Approximate values: calculated results with some random noise added.

The single-vacancy formation energy for Ru migration by the vacancy mechanism in Ta (Im-3m, bcc, on Ta's site, paired with a vacancy of Ta), according to approximate DFT (r2SCAN), is 2.94 eV.
For Zn migration by the interstitial mechanism in BAs (F-43m, zinc-blende, charge 0) (remark: In r2SCAN a form with the displaced host atom further from the guest, or the host further rearranged, lies up to 0.3 eV below the lowest compact form), the migration energy (E_m) for three-dimensional transport expected from approximate DFT (r2SCAN) is 0.81 eV.
Based on approximate hybrid DFT (HSE06), the transfer energy from bulk Si to bulk Ge for Bi_Ge or Bi_Si at the Ge/Si(001) interface (1.69×10¹⁴ per cm²) is estimated at 0.07 eV.
In the approximate hybrid DFT (HSE06) description of Hf migration by the interstitial mechanism in BN (F-43m, zinc-blende, charge +4), the migration energy (E_m) for three-dimensional transport is 3.9 eV.
Estimated conduction band discontinuity ΔE_c (positive if higher in In0.4375Ga0.5625As0.75Sb0.25) for the In0.125Al0.4375Ga0.4375Sb/In0.4375Ga0.5625As0.75Sb0.25 heterojunction, coherently strained to (001)-oriented GaSb (approximate HSE06 + spin-orbit coupling): -0.79 eV.
